Estimated by a model fitted to DFT

Compound, Space group, Case, Theory, Remark, Result
cubic In2O3, -, Ca-on-In substitution in the first coordination shell of B at a site normally held by In, ML-predicted HSE06, -, binding energy (positive if they attract) (Fermi level at mid-gap) 0.31 eV
monoclinic HfO2, -, complex of Lu on the Hf site and an O atom occupying a Hf site, ML-estimated HSE06, shallow levels aren't counted, transition level above valence band (-3/-4) 4.52 eV
2H-MoS2, -, As on the S site next to a P atom occupying a S site, estimated HSE06, -, binding energy for E_F pinned at the valence band's top 0.43 eV
anatase (TiO2), -, Al-on-Ti substitution and substitutional Y on the Ti site side by side, ML-estimated HSE06, -, fixed-charge binding energy (q = -2) -0.01 eV
2H-WSe2, -, nearest-neighbour pair of B at a site normally held by W and the Hf_W substitutional defect, ML-predicted HSE06, shallow levels aren't counted, 0/-1 charge-state transition energy above the VBM 0.27 eV
wurtzite ZnO, -, As on Zn's site next to F on O's site, ML-HSE06, -, fixed-charge binding energy (q = +2) -0.26 eV
ceria (CeO2), Fm-3m, P occupying one Ce site and the N_i defect side by side, surrogate HSE06, -, neutral complex dissociation energy 2.4 eV
wurtzite AlN, P63mc, La_Al-Si_Al complex, surrogate HSE06, -, binding energy evaluated at mid-gap 0.22 eV
β-Si3N4, P63/m, Al_Si-Li_i complex, ML-estimated HSE06, -, binding energy for Al_Si(-1) + Li_i(+1) → Al_Si–Li_i(0) 0.77 eV
zinc-blende BAs, -, selenium in place of one arsenic atom beside a Be_B substitution, surrogate HSE06, -, neutral-state association energy 2.85 eV
litharge-type SnO, -, Al on Sn's site next to Na on Sn's site, ML-predicted HSE06, -, binding energy of the neutral pair 0.64 eV
cubic InP, F-43m, single Zn atom replacing In directly beside interstitial Fe, ML-HSE06, -, binding energy (Fermi level at mid-gap) 0.59 eV